Surrogate-model predictions

We ran surrogate r2SCAN+rVV10 on I-42d SiO2(001) on P2/c ScTaO4(010) and found that its W_sep is 2.42 J/m2.
We ran surrogate r2SCAN+rVV10 on Im-3m K(111) on P42/mnm TaO2(100) and found that its W_sep is 0.99 J/m2.